Machine-learning estimates, not calculations

| Compound | Functional | Remark | Separation work [J m⁻²] |
|---|---|---|---|
| Ta(110) on WO2(111) (tugarinovite structure) | estimated r²SCAN+rVV10 | this method has passed no lab check, and failed one on pairs that react | 3.42 |